{"formula": "Ca2Cu(AsO4)2", "sg": "C2/m", "xc": "ML-HSE06 hybrid DFT", "predicted band gap [eV]": 4.2}
{"formula": "Ta(110) coating on HfN(001)", "xc": "ML-r2SCAN+rVV10", "remark": "this method failed a lab check", "ideal work of separation [J/m2]": 3.4}
{"formula": "P63/m PrBr3(10-10) on P42/nmc ZrO2(100)", "xc": "ML-r2SCAN+rVV10 with HSE06 band edges", "remark": "4f levels left out", "valence band offset (PrBr3 relative to ZrO2) [eV]": -0.7}
{"formula": "Ru(0001) coating on KBr(110)", "xc": "ML-r2SCAN+rVV10 with HSE06 band edges", "n-type barrier height [eV]": 2.1}
{"formula": "NaYGa6", "sg": "Pmm2", "xc": "ML-r2SCAN meta-GGA", "formation energy [eV atom⁻¹]": -0.3}
{"formula": "SrAuAl", "sg": "P4/nmm", "case": "neutral Al vacancy, Al-rich", "xc": "ML-r2SCAN meta-GGA", "formation energy E_f [eV]": 1.1}
{"formula": "PdTeS", "sg": "P3m1", "xc": "ML-r2SCAN+rVV10", "plasma frequency ωp [eV]": 4.8}
{"formula": "La3CuGeS7", "sg": "P63", "case": "Mg on La's site, in the growth that favours it most", "xc": "ML-r2SCAN with HSE06 band edges", "remark": "further charges may be stable", "formation energy (EF = Eg/2) [eV]": 1.0}
{"formula": "Pm-3n Nb3Au(110) on P21/c Ag2SiS3(001)", "xc": "ML-r2SCAN+rVV10 with HSE06 band edges", "remark": "this method failed a lab check", "n-type barrier height [eV]": 1.0}
{"formula": "BaAc2ZnO5", "sg": "Pnma", "case": "(100) surface", "xc": "ML-r2SCAN+rVV10", "surface formation energy [J/m2]": 1.1}
{"formula": "Na2CTe2S (101) surface", "sg": "Cc", "xc": "ML-r2SCAN+rVV10", "surface formation energy [J/m2]": 0.3}
{"formula": "ZnO(0001) contacted by OsO2", "xc": "ML-r2SCAN with HSE06 band edges", "remark": "this method failed a lab check", "n-type barrier height [eV]": 1.0}
{"formula": "Mn6VH9N3F24", "sg": "P1", "xc": "ML-HSE06 hybrid DFT", "optical dielectric constant": 2.3}
{"formula": "In0.8125Ga0.1875As/In0.3125Al0.6875As0.5625Sb0.4375 on In0.625Al0.375As(001)", "xc": "ML-HSE06 + spin-orbit coupling", "remark": "this method failed a lab check", "valence band offset (In0.8125Ga0.1875As relative to In0.3125Al0.6875As0.5625Sb0.4375) [eV]": -0.1}
{"formula": "Ca2Y2O5", "sg": "R-3m", "case": "at 300 K", "xc": "ML-r2SCAN meta-GGA", "lattice thermal conductivity without isotope scattering [W/(m·K)]": 7}
{"formula": "BaMgZnP2", "sg": "Pnma", "case": "P_Zn + Zn_P antisite pair, charge: 0", "xc": "ML-r2SCAN meta-GGA", "formation energy of a close antisite pair [eV]": 3.1}
{"formula": "64.1BaO–25.4SiO2–10.5La2O3 glass (mol%)", "xc": "ML-r2SCAN+rVV10", "remark": "a learned potential made the glass", "energy of formation [eV atom⁻¹]": -3.3}
{"formula": "Zr4MnRh3", "sg": "P2/m", "xc": "ML-r2SCAN meta-GGA", "G-modulus [GPa]": 39}
{"formula": "P-3m1 ZrS2(0001) on P3221 SiO2(01-11)", "xc": "ML-r2SCAN+rVV10 with HSE06 band edges", "valence band offset (ZrS2 relative to SiO2) [eV]": 3.0}
{"formula": "LaGaO3", "sg": "Pnma", "case": "substitutional nitrogen on the oxygen site", "xc": "ML-r2SCAN with HSE06 band edges", "remark": "further charges may be stable", "(0/−) acceptor level above the valence band [eV]": 2.1}
{"formula": "padmaite (PdBiSe)", "case": "(100) surface plane", "xc": "ML-RPBE", "RPBE-calculated sulfur adsorption energy ΔE_S* [eV]": 0.4}
{"formula": "DyV2Ga4 (101) surface", "sg": "I4/mmm", "xc": "ML-r2SCAN meta-GGA", "E_vac − EF [eV]": 4.6}
{"formula": "amorphous SiO2/HfO2 stack with a layer of titanium oxide", "xc": "ML-r2SCAN meta-GGA", "remark": "a learned potential made the glass; this method failed a lab check; the HfO2 is largely crystalline", "threshold voltage shift [V]": -0.09}
{"formula": "Si0.84375Ge0.15625/Si0.78125Ge0.21875 on Ge(001)", "xc": "ML-HSE06 + spin-orbit coupling", "remark": "this method failed a lab check", "conduction band offset (Si0.78125Ge0.21875 relative to Si0.84375Ge0.15625) [eV]": 0.1}
{"formula": "Tl3U2PtSe6", "sg": "C2/m", "xc": "ML-r2SCAN+rVV10", "formation energy [eV atom⁻¹]": -1.0}
{"formula": "MgBeS2", "sg": "P-4m2", "case": "Yb on Mg's site", "xc": "ML-HSE06 hybrid DFT", "remark": "further charges may be stable", "(+/0) donor level above the valence band [eV]": 1.5}
{"formula": "Ge10S37Se53 glass", "xc": "ML-r2SCAN+D3", "remark": "a learned potential made the glass", "predicted band gap Eg excluding band-tail states [eV]": 1.9}
{"formula": "W(110) coating on Pd2Si(11−21)", "xc": "ML-r2SCAN+rVV10", "remark": "this method failed a lab check", "ideal work of separation [J/m2]": 4.1}
{"formula": "AgMnFeF6", "sg": "P321", "case": "silver vacancy hopping, ion charge: 1, path: the easiest", "xc": "ML-HSE06 on a learned potential's paths", "migration barrier [eV]": 0.4}
{"formula": "La2Ni2Zn", "sg": "C2/c", "xc": "ML-r2SCAN meta-GGA", "electron-phonon resistivity at 300 K [μΩ·cm]": 114}
{"formula": "AlGe2As", "sg": "I-42d", "xc": "ML-r2SCAN+rVV10", "predicted band gap [eV]": 0.8}
{"formula": "AlInGa2AsSe7", "sg": "P-1", "xc": "ML-r2SCAN meta-GGA", "hole effective mass mh* [m0]": 3.0}